{"compound": "Pm-3m LuPd(100) on Cmce Bi2TeO6(010)", "method": "ML-r2SCAN+rVV10", "interface dipole [eV]": -1.61}
{"compound": "hexagonal TlWF₆", "space_group": "P6₃, #173", "method": "ML-HSE06 hybrid DFT", "refractive index": 1.585}